Approximate values: calculated results with some random noise added.

We consider arsenene/BiClTe bilayer, for which the approximate r2SCAN+rVV10 with HSE06 band edges CBO (arsenene relative to BiClTe) is 1.21 eV.
In this work, the CBO (Mo0.5W0.5Se2 relative to MgAl2Se4) for Mo0.5W0.5Se2/MgAl2Se4 bilayer at the approximate r2SCAN+rVV10 with HSE06 band edges level is -0.35 eV.
Note that the approximate r2SCAN+rVV10 with HSE06 band edges CBO (MoS2 relative to GaS) for MoS2/GaS bilayer is -0.96 eV.
System: WS2 on Mo0.5W0.5Se2; functional: approximate r2SCAN+rVV10 with HSE06 band edges; CBO (WS2 relative to Mo0.5W0.5Se2): -0.2 eV.
We consider SnS2/In2Se3-oct bilayer, for which the approximate r2SCAN+rVV10 with HSE06 band edges CBO (SnS2 relative to In2Se3-oct) is 0.83 eV.
As for MgBr2 on SnSe2, the CBO (MgBr2 relative to SnSe2) with approximate r2SCAN+rVV10 with HSE06 band edges comes out at about 2.7 eV.
When WS2 on BiTeCl is treated with approximate r2SCAN+rVV10 with HSE06 band edges, the CBO (WS2 relative to BiTeCl) is 1.75 eV.
Applied to MoSeTe/WTeSe bilayer, approximate r2SCAN+rVV10 with HSE06 band edges gives the CBO (MoSeTe relative to WTeSe) as about 0.7 eV.
The entry for InOBr on CH records the approximate r2SCAN+rVV10 with HSE06 band edges CBO (InOBr relative to CH) as about -3.48 eV.
For Mo0.75W0.25S2/WSe2 bilayer, approximate r2SCAN+rVV10 with HSE06 band edges gives the CBO (Mo0.75W0.25S2 relative to WSe2) as -0.35 eV.
With the approximate r2SCAN+rVV10 with HSE06 band edges functional, the CBO (Mg(OH)2 relative to SnS) for Mg(OH)2/SnS bilayer works out to about 1.59 eV.
With exchange and correlation described by approximate r2SCAN+rVV10 with HSE06 band edges, the CBO (PtTe2 relative to MoSe2) for PtTe2/MoSe2 bilayer is -0.29 eV.
If you need the CBO (PtSTe relative to PtSe2) for PtSTe on PtSe2, approximate r2SCAN+rVV10 with HSE06 band edges gives about -0.25 eV.
Here the CBO (PtTe2 relative to Mo0.75W0.25S2) for PtTe2/Mo0.75W0.25S2 bilayer is given by approximate r2SCAN+rVV10 with HSE06 band edges as about 0.29 eV.
Result for Mo0.5W0.5Te2/MoSTe bilayer, approximate r2SCAN+rVV10 with HSE06 band edges level, CBO (Mo0.5W0.5Te2 relative to MoSTe): -0.16 eV.
For a system consisting of In2Se3-oct/GaSe bilayer, the approximate r2SCAN+rVV10 with HSE06 band edges CBO (In2Se3-oct relative to GaSe) is -2.0 eV.
In approximate r2SCAN+rVV10 with HSE06 band edges, the CBO (Sb2Te2Se relative to PtSe2) associated with Sb2Te2Se/PtSe2 bilayer is about -0.64 eV.
